The following values are all machine-learning estimates of the named functional's results, rather than calculations or measurements. Some random noise has been added.

For the relaxed work of separation of NiAl(110) deposited over S at 9.2 atoms per nm² on B-ended ZrB2(0001) (aluminium diboride structure) (remark: not checked against measurements), estimated r2SCAN yields 0.5 J/m2.
Estimated interfacial work of separation for an overlayer of W(110) on polar orthorhombic hafnia-type ZrO2(110) with 8.1 atoms/nm² of O at the buried interface (remark: this method failed a lab check: a work of adhesion's change between two substrates) (estimated r2SCAN+rVV10): 1.48 J/m2.
Within estimated HSE06, the pair dissociation energy (energy needed to split the neutral pair into isolated neutral defects) for interstitial Pt directly beside La on the Ge sublattice in SiGe, ordered as zinc blende (the real alloy is random) comes to 2.6 eV.
Estimated neutral-state binding energy for substitutional Si on the Hf site as a nearest neighbour of one H atom in an interstitial position in HfO2 (Pca21) (estimated HSE06): 1.4 eV.
The estimated HSE06 prediction for the incremental interstitial binding energy of the Mn interstitial trapped by a vacancy decorated with three N on adjacent substitutional sites in Ge (Fd-3m) (remark: all defects neutral) is 2.35 eV.
For a substitutional Se atom placed at the NiZn-on-Si(001) interface (remark: an idealized interface), we find the estimated r2SCAN interfacial segregation energy to be -1.4 eV.
If estimated r2SCAN is used for the Se-on-Ge substitution at the Ge(110) face beneath a layer of ZrPt3 (relaxed from COD 1522858) (remark: an idealized interface), the resulting dopant segregation energy (positive if the dopant prefers the semiconductor interior to every interface site) is -1.8 eV.
For the segregation energy per atom (most stable interface position minus a position inside the semiconductor) of one S atom in an interstitial position at the junction of amorphous Ta0.9Nb0.1O2.5 and Si(001) (remark: an idealized interface; a learned potential made the glass), estimated r2SCAN yields about -1.5 eV.
We consider Zn substituting for Ge and Ta on the Ge sublattice side by side in SiGe (remark: all defects neutral), for which the estimated HSE06 defect-pair binding energy is 1.1 eV.
Here the segregation energy per dopant atom for the Sb-on-Si substitution at the interface between Ta5Si3 and SiGe(001) (remark: an idealized interface) is given by estimated r2SCAN as about -0.8 eV.
Estimated r2SCAN puts the segregation energy (minimum dopant energy over interface sites minus its energy within the semiconductor) for an interface between Hf5Si3 and Ge(001) containing one Co atom in an interstitial position (remark: an idealized interface) at -2.0 eV.
With the estimated HSE06 functional, the incremental interstitial binding energy for the defect in Ge made by adding the S interstitial to a dopant-vacancy complex of composition Be2V (remark: all defects neutral) works out to about 5.0 eV.
For reference, the estimated r2SCAN+rVV10 relaxed work of separation for TiSi(210) (FeB structure) covered first with 5.5 atoms of N per square nanometre and then with Ca(111) (remark: this method has passed no lab check, and failed one on pairs that react) is 1.33 J/m2.
As for an interface holding 9.5 atoms of Mg per square nanometre between Ir(111) and Nb2O5(110) (B-type pentoxide structure) (remark: not checked against measurements), the impurity-modified work of separation with estimated r2SCAN comes out at 2.18 J/m2.
Estimated r2SCAN | Zn on a host lattice site at the interface between Y and SiGe(001) (remark: an idealized interface) | bulk-to-interface transfer energy (dopant energy at the best interface site minus that in the semiconductor) | -1.7 eV
The binding energy obtained with estimated HSE06 for the Mo_i defect paired with interstitial Pt at nearest-neighbour distance in ZrO2 (P21/c) (remark: all defects neutral) is 0.2 eV.
For the association energy (energy released on pairing, with all species neutral) for one Si atom in place of a host Mo atom and an extra Cr atom on the monolayer in adjacent positions in the monolayer MoTe2 lattice, the estimated HSE06 value is 2.8 eV.
The estimated r2SCAN prediction for the relaxed film-substrate work of separation of the In(101)/CeO2(111) (fluorite structure) interface after the addition of B at an areal density of 3.4 nm^-2 (remark: not checked against measurements) is 0.6 J/m².
